Predictions of a model fitted to DFT for materials that may not exist (not calculations).

Mn₂CuAg₂SbO₈ (space group P2/m)
functional: ML-r2SCAN+U
∂E_g/∂p: -3 meV/GPa

AlSSe (space group P213)
functional: ML-DFT (r2SCAN)
∂E_g/∂p: -8 meV/GPa

Mg2Mn6ZnSe9 (space group Pmmn)
functional: ML-DFT (r2SCAN)
∂E_g/∂p: -24 meV/GPa

Sc₂Co₄SiPd₃O₁₂ (space group R3)
functional: ML-r2SCAN+U
∂E_g/∂p: 3 meV/GPa

SrAl₂Se₄ (space group P2)
functional: ML-r2SCAN+rVV10
∂E_g/∂p: -16 meV/GPa

SrAl₂O₄ (space group C2/c)
functional: ML-DFT (r2SCAN)
∂E_g/∂p: 58 meV/GPa

Na₂MnSiO₄ (space group Pmn2₁)
functional: ML-r2SCAN+U
∂E_g/∂p: 26 meV/GPa

CuGeTeO₆ (space group Im-3)
functional: ML-r2SCAN+U
∂E_g/∂p: -3 meV/GPa

GeSb₂S₆ (space group R3)
functional: ML-r2SCAN+rVV10
∂E_g/∂p: -62 meV/GPa

Sr₃Al₆O₁₁(OH)₂ (space group P-1)
functional: ML-DFT (r2SCAN)
∂E_g/∂p: 55 meV/GPa

Ca4La4Be6Al2O19 (space group Pmm2)
functional: ML-DFT (r2SCAN)
∂E_g/∂p: -1 meV/GPa

K₃Tl(TeO₃)₂ (space group P3)
functional: ML-r2SCAN+rVV10
∂E_g/∂p: -100 meV/GPa

CsRb₂Be₆(BO₃)₅ (space group C2)
functional: ML-DFT (r2SCAN)
∂E_g/∂p: 113 meV/GPa

Li₆PS₅F (space group Cc)
functional: ML-DFT (r2SCAN)
∂E_g/∂p: -20 meV/GPa

C20H8F12N2O8Fe2 (space group P-1)
functional: ML-r2SCAN+rVV10
∂E_g/∂p: -26 meV/GPa

C₉H₁₀Br₄O₃ (space group P-1)
functional: ML-r2SCAN+rVV10
∂E_g/∂p: -62 meV/GPa

Sr3Li4Ca10PC8N (space group C2)
functional: ML-DFT (r2SCAN)
∂E_g/∂p: 12 meV/GPa

WO(PO₄) (space group C2/c)
functional: ML-r2SCAN+U
∂E_g/∂p: 10 meV/GPa

Cs2HgH4 (space group P21/m)
functional: ML-r2SCAN+rVV10
∂E_g/∂p: -58 meV/GPa

BaCoN₃ (space group C2/m)
functional: ML-DFT (r2SCAN)
∂E_g/∂p: -27 meV/GPa

BiCdO₃ (space group P-1)
functional: ML-DFT (r2SCAN)
∂E_g/∂p: 0 meV/GPa

SrZnCr₂O₈ (space group P-3m1)
functional: ML-DFT (r2SCAN)
∂E_g/∂p: -3 meV/GPa

ordered Mg₀.₅Hg₀.₅Te (space group P-4)
functional: ML-r2SCAN+rVV10
∂E_g/∂p: 81 meV/GPa

Ba₂Al₂O₅ (space group Ima2)
functional: ML-DFT (r2SCAN)
∂E_g/∂p: 19 meV/GPa

C₁₁H₁₅SnF₂ (space group P-1)
functional: ML-r2SCAN+rVV10
∂E_g/∂p: -94 meV/GPa

SnN₂Se₂ (space group C2/m)
functional: ML-r2SCAN+rVV10
∂E_g/∂p: -13 meV/GPa

K₂Ag₂HgCl₆ (space group C2/m)
functional: ML-r2SCAN+rVV10
∂E_g/∂p: -25 meV/GPa

Pb₂Zr₇S₁₆ (space group R-3)
functional: ML-DFT (r2SCAN)
∂E_g/∂p: -64 meV/GPa

SrMgTi₂Ge₂O₁₀ (space group P2₁)
functional: ML-DFT (r2SCAN)
∂E_g/∂p: 12 meV/GPa

Cs₂Se₅ (space group Cc)
functional: ML-r2SCAN+rVV10
∂E_g/∂p: -68 meV/GPa

Ra₂YScTe₅ (space group Cmc2₁)
functional: ML-r2SCAN+rVV10
∂E_g/∂p: -87 meV/GPa

KNiAlF6 (space group P4/nbm)
functional: ML-r2SCAN+U
∂E_g/∂p: 20 meV/GPa